formula  symmetry  method  K0 [GPa]
La2IrAgP2  Pmc2_1, orthorhombic  ML-DFT (r2SCAN)  98
Cs2Ni5MoPbO16  C2/m  ML-DFT (r2SCAN)  56
Y3MgZn4  P4/mmm, tetragonal  ML-DFT (r2SCAN)  63
Mg2Ti2SiGeO10  Pnma, orthorhombic  ML-r2SCAN+U  140